Approximate values: calculated results with some random noise added.

Our approximate HSE06 estimate of the binding energy (neutral defects, > 0 is attractive) for the B_{Si}–Te_{Si} pair in Si-I is about 1.7 eV.
With the approximate HSE06 functional, the binding energy (Al_{B}^× + C_{N}^• → (Al_{B}-C_{N})^•, > 0 is attractive) for Al on B's site next to C on N's site in h-BN (P63/mmc) works out to 0.06 eV.
[approximate HSE06 + spin-orbit coupling] The conduction band offset of the second layer with respect to the first layer for the Cd0.25Zn0.75O–Cd0.0625Zn0.9375O heterointerface, strained to In0.3125Ga0.6875N (0001) is about 0.41 eV.
Approximate r²SCAN with HSE06 band edges | a VSn2/6H-SiC(000-1) Schottky junction (remark: this method failed its lab check) | n-type SBH | 1.58 eV
